Within ML-r²SCAN+rVV10, ScAl3N4 (010) [Cm] [wurtzite (11-20)] on top of ScCl3 (0001) [R-3] (remark: this method failed a lab check) is found to have a work of separation of 0.28 J m-2.